At the ML-r2SCAN+rVV10 on a learned potential's paths level, interstitial S (Sᵢ) diffusion in Mg₅SeS₄ [R3̄m] (path: the easiest) shows a barrier height for migration of 0.32 eV. According to ML-r2SCAN on a learned potential's paths, interstitial Os (Osᵢ) diffusion in OsIrSiP₇ [Pc] (path: the easiest) has a barrier height for migration of 1.85 eV. According to ML-HSE06 on a learned potential's paths, Y vacancy diffusion in Y₃NbO₇ [C222₁] (ion charge: 3, path: the easiest) has a barrier height for migration of 2.22 eV. According to ML-r2SCAN+rVV10 on a learned potential's paths, interstitial Po (Poᵢ) diffusion in LaDyBiPo [R3m] (path: the easiest) has a barrier height for migration of 0.49 eV. According to ML-HSE06 on a learned potential's paths, O vacancy diffusion in PaPuMoO₆ [P3̄1c] (ion charge: -2, path: the easiest) has a barrier height for migration of 0.88 eV. At the ML-r2SCAN on a learned potential's paths level, O vacancy diffusion in lutetium tantalate [C2/c] (ion charge: -2, path: the easiest) shows a barrier height for migration of 0.76 eV. According to ML-r2SCAN on a learned potential's paths, O migration by the vacancy mechanism in SrTiO3 [Pnma] (charge: -2, path: the easiest) has a barrier height for migration of 0.48 eV. At the ML-r2SCAN on a learned potential's paths level, interstitial S (Sᵢ) diffusion in Be₂Cd₇Hg₇Te₈S₈ [P2₁] (path: the easiest) shows a barrier height for migration of 0.48 eV. At the ML-r2SCAN on a learned potential's paths level, interstitial Pd (Pdᵢ) diffusion in palladium monotelluride [P6₃/mmc] (path: the easiest) shows a barrier height for migration of 0.36 eV. According to ML-r2SCAN+rVV10 on a learned potential's paths, interstitial Sn (Snᵢ) diffusion in Ga₂FeSnTe₂SeS₂ [P1] (ion charge: 2, path: the easiest) has a barrier height for migration of 0.46 eV. According to ML-r2SCAN on a learned potential's paths, Co vacancy diffusion in CoAsO₄ [I4₁/amd] (ion charge: 3, path: the easiest) has a barrier height for migration of 1.72 eV. According to ML-r2SCAN+rVV10 on a learned potential's paths, S migration by the vacancy mechanism in Sr3Tl2S4 [C2/c] (charge: -3, path: the easiest) has a barrier height for migration of 0.98 eV. According to ML-HSE06 on a learned potential's paths, Y vacancy diffusion in Y₂C₂O₇ [C2/m] (ion charge: 3, path: the easiest) has a barrier height for migration of 1.64 eV. At the ML-HSE06 on a learned potential's paths level, interstitial Ni (Niᵢ) diffusion in Ni₂ZrSiO₆ [I4mm] (ion charge: 2, path: the easiest) shows a barrier height for migration of 1.05 eV. According to ML-HSE06 on a learned potential's paths, In migration by the vacancy mechanism in In6CoO12 [R-3] (charge: 3, path: the easiest) has a barrier height for migration of 1.66 eV. At the ML-r2SCAN+rVV10 on a learned potential's paths level, Sn vacancy diffusion in SnS₃O₂ [R3] (ion charge: 2, path: the easiest) shows a barrier height for migration of 1.13 eV. According to ML-r2SCAN on a learned potential's paths, Pd migration by the interstitial mechanism in Cr3Pd12Zn [P4/mmm] (path: the easiest) has a barrier height for migration of 0.34 eV. At the ML-r2SCAN on a learned potential's paths level, Sn migration by the vacancy mechanism in Al2SnO5 [Cm] (charge: 2, path: the easiest) shows a barrier height for migration of 1.94 eV. At the ML-r2SCAN on a learned potential's paths level, interstitial Ra (Raᵢ) diffusion in RaSi₄O₉ [P6̄c2] (ion charge: 2, path: the easiest) shows a barrier height for migration of 3.40 eV. According to ML-r2SCAN on a learned potential's paths, C vacancy diffusion in Pd₅Al₃C₄ [P4/mbm] (path: the easiest) has a barrier height for migration of 1.84 eV. According to ML-r2SCAN on a learned potential's paths, interstitial N (Nᵢ) diffusion in GeSi₂N₂ [I4/mmm] (path: the easiest) has a barrier height for migration of 1.13 eV. According to ML-r2SCAN on a learned potential's paths, interstitial W (Wᵢ) diffusion in TaW₂CoB₃ [P2₁] (path: the easiest) has a barrier height for migration of 0.94 eV. According to ML-r2SCAN on a learned potential's paths, interstitial Sr (Srᵢ) diffusion in Ba₆Sr₇ [Fddd] (path: the easiest) has a barrier height for migration of 0.29 eV. According to ML-HSE06 on a learned potential's paths, P vacancy diffusion in rubidium neodymium tetraphosphate [C2/c] (ion charge: 2, path: the easiest) has a barrier height for migration of 1.75 eV.